monoclinic Pb6SeS5 (#12), for T = 300 K
functional: ML-r2SCAN
median mean free path Λ of thermal energy carriers: 8 nm